Compound  Space group  System  Functional  Remark  Result
amorphous Al56La17Hf18Si9 oxide  -  -  ML-r2SCAN with HSE06's shift  a learned potential made the glass; this method failed a lab check  estimated band gap energy by the Tauc method 6.1 eV
germanium strontium oxide glass (Ge0.92Sr0.08O1.92)  -  -  an ML model of a learned potential  -  density (d) 3.4 g/cm3
HgBe2Se3  No. 36  (110) surface plane  an ML model of the study of adsorption in HSE06+D4 (starting from r2SCAN+rVV10's structures)  -  S adsorption energy (HSE06+D4) 0.5 eV
CrCF2  No. 12  -  ML-r2SCAN+U+rVV10 and HSE06  -  static relative permittivity 4.8
amorphous In26Te58Se16  -  -  ML-r2SCAN+rVV10  a learned potential made the glass  formation energy E_f -0.2 eV per atom
SiZrON glass (30.9 at.% Si, 5.4 at.% Zr, 45.9 at.% O and 17.8 at.% N)  -  -  ML-r2SCAN+rVV10  a learned potential made the glass  formation energy E_f -2.4 eV per atom
Fe2Ni9Rh  No. 123  (110) surface plane  ML-BEEF-vdW, on RPBE's structures  -  adsorption energy ΔE_Cl calculated with the BEEF-vdW functional -1.4 eV
Tl3Sr2PaAs6  No. 12  -  ML-HSE06  -  estimated E_gap 0.7 eV
TmTcN2  No. 62  (011) surface plane  ML-r2SCAN  -  specific surface energy 2.0 J m⁻²
K5LiIn2NHS5  No. 2  -  ML-r2SCAN+rVV10  -  formation energy -1.1 eV per atom
K3YClF6  No. 5  -  ML-r2SCAN  without LO-TO splitting  highest optical phonon frequency at Γ 455 1/cm
CsK2LaCl6  No. 146  -  ML-r2SCAN+rVV10  -  m_h 20 m₀
Al2Pt2O7  No. 14  -  ML-r2SCAN+U  -  rigidity modulus 106 GPa
Mo6Ni2N  No. 12  neutral nitrogen-site vacancy, in the nitrogen-rich limit  ML-r2SCAN  -  defect formation energy 2.3 eV
TlAl31N32  P-43m  -  ML-r2SCAN  -  bulk elastic modulus 206 GPa
Ba2Zn3Ga2  No. 36  -  ML-r2SCAN  -  unscreened plasma frequency 2.8 eV